Machine-learning estimates for real and hypothetical materials (not calculations).

With ML-r²SCAN with hybrid band edges, we obtain for the amorphous Ti$_{0.6}$Al$_{0.4}$O$_{1.31}$N$_{0.33}$–4H-SiC interface (remark: a learned potential made the glass; this method failed a lab check) an electron tunneling barrier of -0.50 eV.
With ML-r²SCAN with hybrid band edges, we obtain for the amorphous Sc$_{0.6}$Zr$_{0.4}$O$_{1.46}$N$_{0.16}$–GaN interface (remark: a learned potential made the glass; this method failed a lab check) an electron tunneling barrier of 1.34 eV.
Calculations on the amorphous Y$_{0.8}$Nd$_{0.2}$O$_{1.5}$–4H-SiC interface with ML-r²SCAN with hybrid band edges (remark: a learned potential made the glass; this method failed a lab check; 4f levels left out) yield an electron tunneling barrier of -0.16 eV.
With ML-r²SCAN with hybrid band edges, we obtain for the amorphous Al$_{0.5}$P$_{0.5}$O$_{1.45}$N$_{0.36}$–InP interface (remark: a learned potential made the glass; this method failed a lab check) an electron tunneling barrier of 4.04 eV.
Calculations on the amorphous Hf$_{0.6}$P$_{0.4}$O$_{1.54}$N$_{0.17}$–GaN interface with ML-r²SCAN with hybrid band edges (remark: a learned potential made the glass; this method failed a lab check) yield an electron tunneling barrier of 2.69 eV.
With ML-r²SCAN with hybrid band edges, we obtain for the amorphous Al$_{0.9}$La$_{0.1}$O$_{0.91}$N$_{0.39}$–4H-SiC interface (remark: a learned potential made the glass; this method failed a lab check) an electron tunneling barrier of 0.73 eV.
Calculations on the amorphous Mg$_2$Ta$_2$O$_7$–GaN interface with ML-r²SCAN with hybrid band edges (remark: a learned potential made the glass; this method failed a lab check) yield an electron tunneling barrier of 1.67 eV.
With ML-r²SCAN with hybrid band edges, we obtain for the amorphous Sc$_{0.8}$Y$_{0.2}$O$_{1.5}$–Si$_3$Ge interface (remark: a learned potential made the glass; this method failed a lab check) an electron tunneling barrier of 1.92 eV.
Calculations on the amorphous Ho$_{0.7}$P$_{0.3}$O$_{1.8}$–4H-SiC interface with ML-r²SCAN with hybrid band edges (remark: a learned potential made the glass; this method failed a lab check; 4f levels left out) yield an electron tunneling barrier of 1.58 eV.
With ML-r²SCAN with hybrid band edges, we obtain for the amorphous B$_{0.6}$Ga$_{0.4}$O$_{1.5}$–SiGe$_3$ interface (remark: a learned potential made the glass; this method failed a lab check) an electron tunneling barrier of 2.03 eV.
With ML-r²SCAN with hybrid band edges, we obtain for amorphous Ba0.5Ta0.5O1.27N0.32 on 4H-SiC (remark: a learned potential made the glass; this method failed a lab check) an electron tunneling barrier of 0.32 eV.
With ML-r²SCAN with hybrid band edges, we obtain for amorphous Dy0.7Y0.3O1.5 on monolayer WSe2 (remark: a learned potential made the glass; this method failed a lab check; 4f levels left out) an electron tunneling barrier of 2.61 eV.
With ML-r²SCAN with hybrid band edges, we obtain for the amorphous Tb$_{0.7}$Zr$_{0.3}$O$_{1.65}$–GaN interface (remark: a learned potential made the glass; this method failed a lab check; 4f levels left out) an electron tunneling barrier of 1.46 eV.
Calculations on the amorphous Ga$_{0.7}$Ti$_{0.3}$O$_{1.65}$–1L MoS$_2$ interface with ML-r²SCAN with hybrid band edges (remark: a learned potential made the glass; this method failed a lab check) yield an electron tunneling barrier of 0.98 eV.
With ML-r²SCAN with hybrid band edges, we obtain for the amorphous TbO$_{1.09}$N$_{0.27}$–InAlAs$_2$ interface (remark: a learned potential made the glass; this method failed a lab check; 4f levels left out) an electron tunneling barrier of 1.27 eV.
With ML-r²SCAN with hybrid band edges, we obtain for the amorphous Hf$_x$Zr$_{1-x}$O$_2$ (x = 0.6)–InSb interface (remark: a learned potential made the glass; this method failed a lab check) an electron tunneling barrier of 2.99 eV.